Machine-learning estimates, not calculations

compound; case; theory; remark; transition level below conduction band (-2/-3) [eV]
baddeleyite-type HfO2; single Li interstitial paired with one C atom in an interstitial position at nearest-neighbour distance; estimated HSE06; shallow levels aren't counted; 0.24